Estimated by a model fitted to DFT

Crystal & Symmetry & System & Functional & Migration barrier [eV] \\
\hline
cubic scandia & Ia-3 & Pd hopping between interstitial positions, bixbyite, +3 charge state & ML-r²SCAN & 1.84 \\
tetragonal titania & P4$_{2}$/mnm & Mo hopping between interstitial positions, rutile, +3 charge state & ML-predicted HSE06 & 1.84 \\
monoclinic hafnia & P2$_{1}$/c & diffusion of the Br$_\text{O}$-V$_\text{O}$ complex, monoclinic, +3 charge state & ML-estimated HSE06 & 2.44 \\
aluminum arsenide & - & Ge hopping between interstitial positions, neutral & ML-predicted HSE06 & 0.98 \\